Surrogate-model predictions

Compound, Space group, System, Method, Result
tetragonal ZrO₂, "P4₂/nmc, no. 137", "diffusion of the Ge_Zr-V_Zr complex, charge state -4", ML-r2SCAN, migration barrier 2.74 eV
Ge, -, Sb–C defect pair (Sb_Ge–Cᵢ), surrogate HSE06, complex binding energy for Fermi energy at mid-gap (isolated defects minus complex) 0.24 eV